Approximate values from a learned model for real and hypothetical materials (not calculations).

Compound	Symmetry	Case	Method	Remark	Result
Ca2CrTiO6	P21/c	-	ML-r²SCAN+U and HSE06	-	static dielectric constant κ 66
(010) La4IrTe2S surface	P2/m, No. 10	-	ML-r²SCAN+rVV10	-	electron work function 3.4 eV
melt-quenched amorphous Al0.58Y0.23Si0.19O1.595	-	-	ML-r²SCAN with HSE06's shift	a learned potential made the glass; this method failed a lab check	estimated Tauc gap energy ET 6.1 eV
P-6m2 TaN(10-10) on Im-3 IrAs3(100)	-	-	ML-r²SCAN+rVV10 with HSE06 band edges	this method failed a lab check	Schottky barrier height for electrons 0.8 eV
La5Ag19As12	Fmm2	-	ML-r2SCAN	-	plasma frequency ωp 1.0 eV
Ti2WNi	Fm-3m, No. 225	-	ML-r2SCAN	-	estimated energy gap 0.0 eV
RbAg2TbBr6	R-3, No. 148	-	ML-r²SCAN+U	4f levels left out	estimated energy gap 3.4 eV
Na9Li9As2N4	P2/c, No. 13	Li monovacancy	ML-HSE06	further charges may be stable	(+/0) defect level above the top of the valence band 0.2 eV